The v_O[0] defect in YAsO3 (Pna21, no. 33) (oxygen chemical potential at its upper limit) was studied in ML-DFT (r2SCAN), where its defect formation energy equals 4.21 eV.
Within ML-HSE06+D3, the v_S[0] defect in Ag2Al2Se3S (C2, no. 5) (sulfur chemical potential at its upper limit) is found to have a defect formation energy of 3.00 eV.
Within ML-DFT (r2SCAN), a neutral O vacancy in LuIrO4 (P2/c) (O-rich) is found to have a defect formation energy of 2.57 eV.
Within ML-DFT (r2SCAN), a neutral S vacancy in SrCaS6 (C2) (S-rich) is found to have a defect formation energy of 0.27 eV.